Properties predicted by machine learning for real and hypothetical materials (not first-principles results)

At the ML-HSE06 + SOC level, a SiGe (Ge fraction 0.9375)/Si<sub>0.125</sub>Ge<sub>0.84375</sub>Sn<sub>0.03125</sub> heterostructure on Si<sub>0.25</sub>Ge<sub>0.75</sub>(001) (remark: this method failed a lab check) shows an electron barrier from the first layer into the second of 0.0 eV.
According to ML-r²SCAN+rVV10, bilayer MoCu2S4 (remark: this method failed a lab check) has a work of separation of 0.28 J/m².
At the ML-r²SCAN+rVV10 with HSE06 band edges level, the MoSe<sub>2</sub> monolayer/ZrSiS interface (remark: this method failed a lab check) shows an electron barrier of 1.1 eV.
According to ML-r2SCAN meta-GGA, K<sub>3</sub>B<sub>7</sub>Sb<sub>3</sub>As<sub>5</sub> [I-42d, no. 122] has a static dielectric constant of 11.
At the ML model of the study of adsorption in HSE06 (starting from r²SCAN's structures) level, the Th<sub>3</sub>ScAu<sub>6</sub>(2-1-12) surface [P-31m, no. 162] shows an adsorption energy of H2O by HSE06 of -0.9 eV.
At the ML-r2SCAN meta-GGA level, Sc<sub>2</sub>ThN<sub>3</sub> [P6<sub>3</sub>/mmc, no. 194] shows a formation energy of -1.9 eV per atom.
According to ML-HSE06 + SOC, an InGaAs (In fraction 0.375)/GaAsSb (Sb fraction 0.5) heterostructure on In<sub>0.5</sub>Al<sub>0.5</sub>As<sub>0.25</sub>Sb<sub>0.75</sub>(001) (remark: this method failed a lab check) has a hole barrier from the first layer into the second of -0.2 eV.
According to an ML model of a learned potential, amorphous Si59Y36Al5 oxide has a density of 3.4 g/cm³.